compound; space group; system; functional; remark; result
orthorhombic tungsten dioxydifluoride; Pmc21, #26; -; ML-HSE06; -; high-frequency dielectric constant ε_∞ 3.1
monoclinic KIn5GeSe2S4; P21/c, #14; -; ML-r²SCAN+rVV10, quasi-harmonic to first order; -; mean linear thermal expansion coefficient at room temperature from r2SCAN 12 ppm/K
monoclinic TiZr; C2, #5; neutral vacancy on the Ti sublattice (V(Ti)), Ti-rich; ML-r2SCAN; -; formation energy E_f 2.1 eV
orthorhombic BaGe2S5; Cmce, #64; -; ML-HSE06; without LO-TO splitting; highest Γ-point phonon frequency 470 1/cm
tetragonal YHfNbAlIr2; P4/mmm, #123; -; ML-PBEsol; -; resistivity ρ at 300 K 48 μΩ·cm
Sn(100) (I41/amd)/Rb2PtC2(10-10) (P-3m1) interface; -; -; ML-r²SCAN+rVV10; this method failed a lab check; separation work 0.4 J/m^2
rhombohedral LiCu3Tc6Te3S8; R-3c, #167; -; ML-r2SCAN; -; CBM effective mass 2.4 m_e
orthorhombic ThSiC2; Pbca, #61; (100)-oriented surface, from the bulk band edges; ML-HSE06; -; IP 4.4 eV
non-crystalline Si0.86Ca0.14O1.029N0.554; -; -; ML-r²SCAN+rVV10; a learned potential made the glass; material density 2.7 g/cm³
trigonal Ba2CaTe3; P-3m1, #164; Hf substituting for Ca (Hf(Ca)), at the allowed chemical potentials that minimize its formation energy; ML-r²SCAN+rVV10 with HSE06 band edges; further charges may be stable; energy of defect formation with the Fermi level at the gap centre 0.0 eV
a-Ta0.6Ga0.4O2.1 on top of Si; -; -; ML-r²SCAN with hybrid band edges; "a learned potential made the glass; this method failed a lab check"; conduction-band offset ΔE_c (Ta0.6Ga0.4O2.1 minus Si) 0.8 eV
non-crystalline Sb31Ge21Se48; -; -; ML-r²SCAN with HSE06's shift; "a learned potential made the glass; this method failed a lab check"; predicted Tauc bandgap E_g 0.8 eV